Estimates, from a fitted model

# ML-estimated melting point [K]; ML-estimated volume modulus [gigapascals]
orthorhombic rubidium beryllium chloride Rb2BeCl4 (space group Pnma, No. 62): 750 16.3
intermetallic In4Y: 1000 55
potassium hexachlorotantalate(V): 630 10.6
calcium antimonide CaSb: 1500 42.0
orthorhombic Li2CdGeSe4 (space group Pmn21, No. 31): 1000 40.5
Tm4RhH4: 1400 76
S2N2O: 350 10.5
sodium neodymium oxide NaNdO2: 2100 85
orthorhombic I5P (space group Cmc21, No. 36): 370 8.5
Ca3Te2O7: 1400 46.7
NbAl2: 2000 141
KCoP3F12: 500 18.2
TbHS2: 1200 56
lithium europium titanium selenide LiEuTi3Se8: 1300 56
intermetallic BaCd: 1000 21.9
Rh0.54Zn0.54Ge: 1100 125